Machine-learning estimates, not calculations

the MoP (10-11)/HfB$_2$ (10-11) interface was studied in ML-predicted r2SCAN+rVV10, where its ideal work of separation equals 4.98 J m-2.
the Co$_3$O$_4$ (110)/SrF$_2$ (110) interface was studied in ML-predicted r2SCAN+rVV10, where its ideal work of separation equals 1.11 J m-2.
the Ti$_2$O (0001)/TiC (100) interface was studied in ML-predicted r2SCAN+rVV10, where its ideal work of separation equals 4.17 J m-2.
Within ML-predicted r2SCAN+rVV10, the tetragonal YSi$_2$ (001)/Pd$_{13}$Te$_3$ (100) interface is found to have an ideal work of separation of 3.79 J m-2.
Within ML-predicted r2SCAN+rVV10, the BaNb$_7$O$_9$ (001)/CsBr (100) interface (remark: this method failed a lab check: work of separation) is found to have an ideal work of separation of 0.57 J m-2.
the BaCO$_3$ (001)/Si$_2$N$_2$O (100) interface was studied in ML-predicted r2SCAN+rVV10, where its ideal work of separation equals 0.64 J m-2.
Within ML-predicted r2SCAN+rVV10, the MgAu (110)/tetragonal YSi$_2$ (103) interface is found to have an ideal work of separation of 1.57 J m-2.
Ru(0001) on Ta-ended Ta2N(0001) (ε-Fe2N structure) was studied in ML-predicted r2SCAN+rVV10 (remark: this method has passed no lab check, and failed one on pairs that react), where its ideal work of separation equals 6.03 J m-2.
the PaIr$_3$ (110)/PbS (100) interface was studied in ML-predicted r2SCAN+rVV10 (remark: this method failed a lab check: work of separation), where its ideal work of separation equals 2.29 J m-2.
F-43m CuI(110) on Pmn21 Cu2ZnSiS4(010) was studied in ML-predicted r2SCAN+rVV10, where its ideal work of separation equals 0.46 J m-2.
Within ML-predicted r2SCAN+rVV10, the TbZn (100)/Cu (111) interface is found to have an ideal work of separation of 3.01 J m-2.
Pmmn Ag3Sn(001) on R-3m RbErO2(0001) was studied in ML-predicted r2SCAN+rVV10 (remark: this method failed a lab check: work of separation), where its ideal work of separation equals 0.37 J m-2.
Within ML-predicted r2SCAN+rVV10, I4/mcm W5Si3(110) on P-3m1 MgI2(01-11) (remark: this method failed a lab check: work of separation) is found to have an ideal work of separation of 0.93 J m-2.
R-3c LaCuO3(01-12) on P63/mmc AuSn(10-10) was studied in ML-predicted r2SCAN+rVV10, where its ideal work of separation equals 2.6 J m-2.
Within ML-predicted r2SCAN+rVV10, the TmAu (111)/VN (100) interface is found to have an ideal work of separation of 2 J m-2.
the NdPt$_2$ (111)/NbPd$_3$ (001) interface was studied in ML-predicted r2SCAN+rVV10, where its ideal work of separation equals 3.72 J m-2.